Estimates, from a fitted model

For each compound: ML-estimated Debye temperature Θ_D [K]; ML-estimated volume per atom [Å³ per atom]; ML-estimated highest zone-centre phonon frequency [cm-1]
Rh2W0.5Ta0.5O6: 455 10.75 818
Nb₂CoC: 428 13.15 640
TlSnGe5 (P4/mmm): 222 22.8 215
Sn₀.₃₂TePb₀.₆₈: 179 32.6 36.0
Ag₀.₂Fe₀.₈: 331 13.29 284
La(GaCo)2 (P4/nmm): 287 17.63 262
Sn4Ir7W3: 248 16.23 208
Fe₀.₁₅Ni₂.₈₅P: 390 11.09 413